Approximate values: calculated results with some random noise added.

The entry for an InGaO3(10-12) (P63/mmc)/SnTe(110) (Fm-3m) heterostructure records the approximate r2SCAN+rVV10 with HSE06 band edges CBM of InGaO3 relative to SnTe as -0.54 eV.
Our approximate HSE estimate of the binding energy for neutral pair from neutral constituents (isolated defects minus complex) for Ca on Al's site next to Si on Al's site in alpha-Al2O3 (R-3c) is about 7.18 eV.
The approximate HSE value of the energy change on moving from the main interface site to an interstitial site in the interface for the Si0.5Ge0.5/Ge(001) heterojunction with an interfacial Ge or Si atom replaced by S (incorporated dose: 1.55x10^14 at/cm2) (remark: the alloy is an ordered stand-in) is about -0.19 eV.
We report the approximate r2SCAN+rVV10 Wad (unrelaxed) for 1L-α-In2Se3 (octahedral In down)/Au(110) as 1.4 J/m^2.
In approximate HSE06 + SOC, the electron Schottky barrier shift ΔφBn associated with S for Si in the film (site 11, with 7 Ti and 2 Si as neighbours) at a contact of amorphous Ti0.50Si0.50 on Si, sample 7 is 0.0 eV.
Q: What is the approximate r2SCAN+rVV10 with HSE06 band edges VBM of Ba2Bi2O5 relative to C for a Ba2Bi2O5(10-1) (P21/c)/C(111) (Fd-3m) heterostructure? A: about 0.64 eV.
Based on approximate HSE, the binding energy for (Ga_Hf–La_Hf)²⁻ formed from Ga_Hf⁻ + La_Hf⁻ (isolated defects minus complex) for the (Ga_Hf–La_Hf) defect complex in ordered Hf0.5Zr0.5O2 (Pc, long-range-ordered alloy) is estimated at 0.63 eV.
Note that the approximate HSE transition level ε(-/2-) measured from the VBM for the (Be_C–Sn_C) defect complex in diamond (C) is about 5.59 eV.
For the metastable transition level ε(2+/+) measured from the VBM of Hf on La's site next to Zr on La's site in hexagonal La2O3 (P-3m1), approximate r²SCAN yields 4.39 eV.
The value we adopt for the approximate PBE0 binding energy for (Al_Ga–Va_Zn)²⁻ formed from Al_Ga⁰ + Va_Zn²⁻ (isolated defects minus complex) of the (Al_Ga–Va_Zn) defect complex in InGaZnO4 (P2/m, long-range-ordered alloy) (remark: Al_Ga–v_Zn can rearrange into a lower defect) is -0.08 eV.
For the (Be_Ga–Fe_Ga) defect complex in wurtzite GaN, the approximate HSE binding energy for neutral pair from neutral constituents (isolated defects minus complex) is 0.0 eV.
In approximate HSE06 + SOC, the VBM of InAs0.375P0.625 relative to In0.875Al0.0625Ga0.0625P associated with the interface of InAs1−xPx (x = 0.625) with In0.875Al0.0625Ga0.0625P grown on InP(001) is 0.0 eV.
If approximate HSE is used for the (C_N–O_N) defect complex in h-BN, the resulting binding energy for neutral pair from neutral constituents (isolated defects minus complex) is about 3.86 eV.
